ML estimates (not first-principles results).

Calculations on a neutral Ir vacancy in Ti4FeIr in P4/mmm, No. 123 (Ir-rich) with ML-r2SCAN yield a formation energy of 3.07 eV.